Estimated by a model fitted to DFT

Calculations on cubic PbS(111) covered by cubic Fe(111) with surrogate r2SCAN+rVV10 (remark: this method failed a lab check: work of separation) yield an interface separation energy of 1.79 J/m².
Calculations on monoclinic ZrS3(001) covered by orthorhombic Mo2C(010) with surrogate r2SCAN+rVV10 (remark: this method failed a lab check: work of separation) yield an interface separation energy of 2.01 J/m².
Calculations on orthorhombic TlI(010) covered by hexagonal Ta5N6(0001) with surrogate r2SCAN+rVV10 (remark: this method failed a lab check: work of separation) yield an interface separation energy of 1.33 J/m².
Calculations on the Ce(111)–S-terminated Ti2SC(0001) interface with surrogate r2SCAN+rVV10 (remark: this method has passed no lab check, and failed one on pairs that react) yield a work of interfacial separation per unit area of 2.89 J/m².
With surrogate r2SCAN+rVV10, we obtain for tetragonal CuAu(101) covered by hexagonal Ru(10-11) an interface separation energy of 3.91 J/m².
With surrogate r2SCAN+rVV10, we obtain for orthorhombic LiB3O5(100) covered by hexagonal WB2(0001) (remark: this method failed a lab check: work of separation) an interface separation energy of 1.32 J/m².
With surrogate r2SCAN+rVV10, we obtain for I41/amd TbVO4(100) on P42/mnm Bi2MgO6(110) an interface separation energy of 1.16 J/m².
With surrogate r2SCAN+rVV10, we obtain for tetragonal Ba4Sb2O(101) covered by β-Mg2V2O7(010) an interface separation energy of 0.9 J/m².
With surrogate r2SCAN+rVV10, we obtain for Fm-3m TaC(100) on P6/mmm HfB2(10-11) an interface separation energy of 2.71 J/m².
With surrogate r2SCAN+rVV10, we obtain for hexagonal MoTe2(0001) covered by orthorhombic Ag3Sn(001) (remark: this method failed a lab check: work of separation) an interface separation energy of 0.55 J/m².
Calculations on cubic LaPd3(100) covered by tetragonal Ta2B(211) with surrogate r2SCAN+rVV10 yield an interface separation energy of 4.21 J/m².
With surrogate r2SCAN+rVV10, we obtain for fcc Pb(100) covered by D0a TaNi3(100) an interface separation energy of 2.3 J/m².
Calculations on hexagonal InGaO3(10-12) covered by rhombohedral Ni3C(10-14) with surrogate r2SCAN+rVV10 (remark: this method failed a lab check: work of separation) yield an interface separation energy of 1.98 J/m².
Calculations on cubic YB6(110) covered by TiSi2(001) (Fddd) with surrogate r2SCAN+rVV10 yield an interface separation energy of 2.98 J/m².
With surrogate r2SCAN+rVV10, we obtain for orthorhombic ScGe(111) covered by B2 TbMg(100) an interface separation energy of 2.26 J/m².
With surrogate r2SCAN+rVV10, we obtain for β-ZrMo2O8(001) covered by hexagonal Hf5Al3N(10-10) (remark: this method failed a lab check: work of separation) an interface separation energy of 2.68 J/m².